Every entry in this file is a machine-learned estimate of what the listed functional would return, not a calculated or measured result. Some random noise has been added.

The ML-DFT-r2SCAN value of the interfacial dopant segregation energy for substitutional S on the Ge site located at the germanium(001)/palladium monosilicide (MnP type) boundary (remark: an idealized interface) is -2.6 eV.
Checked the ML-DFT-r2SCAN bulk-to-interface transfer energy (dopant energy at the best interface site minus that in the semiconductor) for Al substituting for Si sitting between the Zr5Te4 film and the silicon(001) surface (remark: an idealized interface) and got -1.4 eV.
The ML-DFT-r2SCAN prediction for the segregation energy (final minus initial energy as the dopant leaves the semiconductor interior for the best interface site) of a single C interstitial where barium meets silicon(001) (remark: an idealized interface) is -3.1 eV.
Entry for interstitial Cr at the buried interface of Pt3Si-covered germanium(111) (remark: an idealized interface): ML-DFT-r2SCAN segregation energy = about -2.40 eV.
Question: For Al occupying one Si site at an interface site in the osmium (hcp)/silicon(110) stack (remark: an idealized interface), what is the interface segregation energy in ML-DFT-r2SCAN? Answer: about -1.5 eV.
ML-DFT-r2SCAN puts the bulk-to-interface segregation energy for B at an interstitial site at the interface that silicon(110) forms with Ir2Si (Co2Si type) (remark: an idealized interface) at -3.52 eV.
For the TiCr2/silicon(111) heterointerface hosting the Al interstitial (remark: an idealized interface), the ML-DFT-r2SCAN interfacial segregation energy (energy at the preferred interface site, taking the semiconductor interior as zero) is -2.22 eV.
With the ML-DFT-r2SCAN functional, the segregation energy (negative when the best interface site is more stable than a site inside the semiconductor) for the Pt_i defect at the titanium aluminide (L10)/SiGe(110) interface (remark: an idealized interface) works out to -2.33 eV.
The ML-DFT-r2SCAN value of the segregation energy (energy change on moving the dopant from inside the semiconductor to its most stable interface site) for substitutional B at the interface of silicon(001) with an overlayer of a-In0.8Nb0.2O1.7 (remark: an idealized interface; a learned potential made the glass) is about -0.8 eV.
At the ML-DFT-r2SCAN level, the segregation energy for YNi (relaxed from COD 2106095) on germanium(110) with the Mo interstitial at the interface (remark: an idealized interface) is -2.5 eV.
In this work, the interfacial dopant segregation energy for a single Ti interstitial placed at the Gd5Si3-on-silicon(111) interface (remark: an idealized interface) at the ML-DFT-r2SCAN level is about -2.0 eV.
With the ML-DFT-r2SCAN functional, the interfacial dopant segregation energy for the Ru interstitial at the plane of contact between ruthenium and silicon(110) (remark: an idealized interface) works out to -3.28 eV.
The entry for one F atom in an interstitial position at an interface site in the titanium disilicide (C54)/germanium(001) stack (remark: an idealized interface) records the ML-DFT-r2SCAN segregation energy per atom (most stable interface position minus a position inside the semiconductor) as -1.4 eV.
ML-DFT-r2SCAN predicts the minimum segregation energy (interface minus semiconductor interior, at the most favourable site) for substitutional Se on the Si site at the interface of silicon(111) with an overlayer of LaRh3 (remark: an idealized interface) to be -1.9 eV.
Our ML-DFT-r2SCAN estimate of the segregation energy (energy change on moving the dopant from inside the semiconductor to its most stable interface site) for Al at a site normally held by Si at the buried interface of a-Ta0.7La0.3O2.2-covered silicon(001) (remark: an idealized interface; a learned potential made the glass) is -0.6 eV.
